{"compound": "Mg16V6Si7", "space_group": "Fm-3m, No. 225", "system": "(1 0 0) face", "method": "ML-r²SCAN", "γ_surf [J m-2]": 1.06}
{"compound": "Ta2LiKO4", "space_group": "R-3m, No. 166", "system": "(0001) face", "method": "ML-r²SCAN", "γ_surf [J m-2]": 0.67}
{"compound": "SnHfO4", "space_group": "P21/c, No. 14", "system": "(1 0 1) face", "method": "ML-r²SCAN", "γ_surf [J m-2]": 1.49}
{"compound": "TaMgB4", "space_group": "Immm, No. 71", "system": "(0 0 1) face", "method": "ML-r²SCAN", "γ_surf [J m-2]": 2.43}
{"compound": "Ta11MgSi24", "space_group": "C2, No. 5", "system": "(1 0 -1) face", "method": "ML-r²SCAN", "γ_surf [J m-2]": 2.10}
{"compound": "NaRb2", "space_group": "P63/mmc, No. 194", "system": "(21-30) face", "method": "ML-r2SCAN+rVV10", "γ_surf [J m-2]": 0.12}
{"compound": "Ru7Ti6Mg", "space_group": "R-3, No. 148", "system": "(8-3-52) face", "method": "ML-r²SCAN", "γ_surf [J m-2]": 2.85}
{"compound": "CaAg16Mg7Si8O32", "space_group": "I-4", "system": "(001) surface", "method": "ML-r²SCAN", "γ_surf [J m-2]": 0.96}
{"compound": "Se7Co", "space_group": "Fm-3m, No. 225", "system": "(1 1 1) face", "method": "ML-r²SCAN", "γ_surf [J m-2]": 0.16}
{"compound": "Zn8Zr3C7", "space_group": "C2/m, No. 12", "system": "(3 0 -2) face", "method": "ML-r²SCAN", "γ_surf [J m-2]": 1.16}
{"compound": "ThHfN2Te", "space_group": "I-4m2", "system": "(116) surface", "method": "ML-r²SCAN", "γ_surf [J m-2]": 1.05}
{"compound": "Au2Ag5Ga4Mg7Sr", "space_group": "P4/mmm, No. 123", "system": "(1 0 0) face", "method": "ML-r²SCAN", "γ_surf [J m-2]": 0.90}